Formula	Symmetry	Case	Functional	Remark	Result
Mg<sub>13</sub>Ga<sub>4</sub>Al<sub>12</sub>	I-43m, #217	(310) facet	ML-DFT (r2SCAN)	-	surface energy 0.75 J/m²
a-B<sub>0.51</sub>Ga<sub>0.49</sub>O<sub>1.27</sub>N<sub>0.16</sub>	-	-	ML-r²SCAN with HSE06's shift	a learned potential made the glass; this method failed a lab check	predicted Tauc gap 4.70 eV
amorphous SiO<sub>2</sub>/HfO<sub>2</sub> with a mixed-oxide dipole layer (75% Na, 25% Ac)	-	-	ML-DFT (r2SCAN)	a learned potential made the glass; this method failed a lab check; the HfO2 is largely crystalline	threshold shift -1.414 V
Rb<sub>3</sub>CaCd<sub>2</sub>F<sub>9</sub>	P-3m1, #164	-	ML-DFT (r2SCAN)	-	mean electron mass 0.53 electron masses